ML estimates for materials that may not exist

compound	symmetry	theory	result
KLi2YP2	P-3m1	ML-r2SCANh	predicted band gap 1.53 eV
Bi3Ge2Ru10Ti11	Cm, monoclinic	ML-PBEsol	shear modulus 79 GPa